Machine-learning estimates, not calculations

Q: What does estimated HSE06 give for Lu occupying one Hf site next to Na substituting for Hf in monoclinic HfO2 in P21/c?
A: The defect-pair binding energy for Lu_Hf(-1) + Na_Hf(-1) → Lu_Hf–Na_Hf(-2) is 0.16 eV.

Task: estimate the ML-estimated HSE06 result for the first-neighbour pair formed by the Cu_i defect and the K_Al substitutional defect in θ-Al2O3.
Answer: binding energy (positive if they attract) (between neutral defects) 7.65 eV

Q: What does ML-HSE06 give for a Ge_B substitution paired with substitutional Ta on the B sublattice in cubic BN?
A: The stabilization energy of the pair in Ge_B(+1) + Ta_B(0) → Ge_B–Ta_B(+1) is 0.42 eV.

Q: What does ML-predicted HSE06 give for a complex of In at a Zr site and Li substituting for Zr in monoclinic ZrO2?
A: The complex binding energy, In_Zr(0) + Li_Zr(+1) → In_Zr–Li_Zr(+1) is 0.87 eV.

Q: What does ML-HSE06 give for a complex of a F_O substitution and Fe on the Zr site in HfZrO4 in Pc (an ordered alloy)?
A: The binding energy, neutral complex from neutral partners is 4.47 eV.

Q: What does ML-estimated HSE06 give for interstitial manganese next to a N_i interstitial in bixbyite In2O3 in Ia-3?
A: The equilibrium binding energy at mid-gap is 0.77 eV.

Q: What does ML-HSE06 give for the nearest-neighbour configuration of substitutional Ga on the C site and one Si atom in place of a host C atom in diamond?
A: The reaction energy gain for Ga_C(+1) + Si_C(0) → Ga_C–Si_C(+1) is 1.22 eV.

Task: estimate the ML-HSE06 result for the Cu_Ge-Sb_Ge pair in rutile GeO2.
Answer: stabilization energy of the pair in Cu_Ge(-2) + Sb_Ge(+1) → Cu_Ge–Sb_Ge(-1) 1.03 eV

Q: What does ML-predicted HSE06 give for the Bi_Si substitutional defect and the V_C defect side by side in 4H-SiC?
A: The binding energy (positive if they attract) (Bi_Si(0) + v_C(0) → Bi_Si–v_C(0)) is 3.47 eV.

Task: estimate the ML-predicted HSE06 result for aluminum substituting for calcium paired with magnesium at a calcium site in fluorite CaF2.
Answer: binding energy of the +2 complex 0.11 eV

Task: estimate the estimated HSE06 result for F on O's site next to Nb on Ga's site in monoclinic Ga2O3.
Answer: fixed-charge binding energy for F_O(+1) + Nb_Ga(+1) → F_O–Nb_Ga(+2) -0.54 eV

Task: estimate the ML-HSE06 result for a single Pt atom replacing Si and a single Ga atom replacing Si on neighbouring sites in zinc-blende SiGe (an ordered alloy).
Answer: charge-conserving binding energy for Ga_Si(-1) + Pt_Si(+2) → Ga_Si–Pt_Si(+1) 0.48 eV

Task: estimate the ML-predicted HSE06 result for the Ba_Si-Cu_Hf pair in HfSiO4 in I41/amd.
Answer: defect-pair binding energy for Ba_Si(+1) + Cu_Hf(0) → Ba_Si–Cu_Hf(+1) 2.75 eV

Q: What does ML-HSE06 give for B on In's site next to Se on P's site in zinc-blende InP?
A: The binding energy for E_F pinned at the valence band's top is 0 eV.

Q: What does surrogate HSE06 give for C on the Ga site paired with Cl in place of one N atom in wurtzite GaN in P63mc?
A: The E_B (neutral) is 2.25 eV.

Task: estimate the ML-HSE06 result for Zr at a site normally held by Ga adjacent to substitutional Si on the P site in cubic GaP.
Answer: binding energy (positive if they attract) (Fermi level at the conduction band's bottom) 0.02 eV

Task: estimate the estimated HSE06 result for Te occupying one Si site with Mn at an interstitial site as its nearest neighbour in diamond cubic Si.
Answer: binding energy evaluated at the conduction band's bottom 0.8 eV

Task: estimate the surrogate HSE06 result for the Li_Si-Mg_Si pair in β-Si3N4.
Answer: energy gain upon Li_Si(-2) + Mg_Si(-2) → Li_Si–Mg_Si(-4) -1.48 eV

Task: estimate the estimated HSE06 result for the nearest-neighbour configuration of substitutional Ge on the Mo site and one Se atom in place of a host S atom in 2H-MoS2.
Answer: binding energy (positive if they attract) (between neutral defects) -0.05 eV

Task: estimate the ML-HSE06 result for a nearest-neighbor pair of a Fe_i interstitial and Zr substituting for Sn in rutile SnO2 in P42/mnm.
Answer: neutral complex dissociation energy 0.21 eV

Task: estimate the ML-HSE06 result for a nearest-neighbor pair of a Cl_i interstitial and Cu in place of one W atom in 2H-WSe2.
Answer: binding energy (positive if they attract) (Cu_W(-1) + Cl_i(+1) → Cu_W–Cl_i(0)) 1.25 eV

Task: estimate the estimated HSE06 result for the Si_N substitutional defect and the Mg-on-Al substitution on neighbouring sites in wurtzite AlN in P63mc.
Answer: fixed-charge binding energy for Mg_Al(-1) + Si_N(0) → Mg_Al–Si_N(-1) 0.17 eV

Task: estimate the ML-estimated HSE06 result for the nearest-neighbour configuration of the F_O substitutional defect and the As-on-Ti substitution in rutile TiO2.
Answer: complex binding energy for total charge 0 0.19 eV

Q: What does estimated HSE06 give for the Mg_Ge substitutional defect and the W-on-Ge substitution side by side in diamond-cubic Ge in Fd-3m?
A: The energy released by the reaction Mg_Ge(-2) + W_Ge(+2) → Mg_Ge–W_Ge(0) is 1.56 eV.

Task: estimate the ML-estimated HSE06 result for the Ti_Ga-V_Ga pair in InGaZnO4 in P2/m (an ordered alloy).
Answer: stabilization energy of the pair in Ti_Ga(+1) + v_Ga(-2) → Ti_Ga–v_Ga(-1) 1.26 eV

Task: estimate the ML-HSE06 result for Sc in place of one Mg atom next to Sr in place of one Mg atom in rock-salt MgO.
Answer: binding energy with pair and constituents neutral 0.08 eV

Task: estimate the ML-predicted HSE06 result for a Li atom at an interstitial site beside substitutional Al on the Ga sublattice in zinc-blende GaAs.
Answer: energy released by the reaction Al_Ga(0) + Li_i(+1) → Al_Ga–Li_i(+1) -0.06 eV

Q: What does ML-predicted HSE06 give for Mg at a Sc site paired with a missing Sc atom in cubic Sc2O3?
A: The binding energy for all-neutral constituents is 1.06 eV.

Task: estimate the ML-HSE06 result for a nearest-neighbor pair of a V_O vacancy and substitutional yttrium on the zinc sublattice in zincite (ZnO).
Answer: complex binding energy for total charge +1 -0.09 eV

Task: estimate the surrogate HSE06 result for C on Si's site next to S on O's site in orthorhombic Si2N2O.
Answer: complex binding energy, C_Si(-2) + S_O(0) → C_Si–S_O(-2) 1.56 eV